ML-r²SCAN gives CaHfS$_{3}$ (calcium hafnium sulfide) (space group #161) an electronic contribution to the dielectric constant from r2SCAN of 6.90.
ML-HSE06 gives SrMg2Al2N4 (space group Cm) a high-frequency relative permittivity of 4.67.
ML-r²SCAN predicts that MgIn$_{2}$Se$_{4}$ (magnesium indium selenide) (space group #2) has an electronic contribution to the dielectric constant from r2SCAN of 6.33.
ML-r²SCAN gives CdO$_{5}$Zr$_{2}$ (space group #62) an electronic contribution to the dielectric constant from r2SCAN of 4.69.
ML-HSE06 predicts that O$_{7}$SnTi$_{3}$ (space group #8) has a high-frequency relative permittivity of 5.63.
ML-r²SCAN gives Bi$_{2}$HfMgO$_{6}$ (space group #146) an electronic contribution to the dielectric constant from r2SCAN of 5.19.
ML-HSE06, on the structure from r²SCAN+U gives Bi$_{13}$I$_{3}$O$_{13}$PdS$_{6}$ (space group #14) an ε$_{∞}$ (HSE06) of 7.39.
ML-r²SCAN gives CuPuS$_{3}$Sr (space group #63) an electronic contribution to the dielectric constant from r2SCAN of 7.30.